Machine-learning estimates, not calculations

We ran ML-estimated r2SCAN on F in interstitial configuration in charge state +1 in SiC in F-43m (3C) and found that its migration barrier is 2.4 eV.

When an As atom occupying an O site paired with a P atom occupying a Ge site in alpha-quartz GeO2 in P3121 is calculated with ML-predicted HSE06 (remark: shallow levels aren't counted), the energy of the +4/+3 transition above the valence band top is 0.52 eV.

When a H atom at an interstitial site beside a Si_La substitution in hexagonal La2O3 in P-3m1 is calculated with estimated HSE06, the binding energy (positive if they attract) (between neutral defects) is 4.11 eV.

When a N substitutional next to a vanadium interstitial in diamond cubic Si in Fd3̄m is calculated with surrogate HSE06 (remark: shallow levels aren't counted), the (0/+) charge transition level above the VBM is 0.54 eV.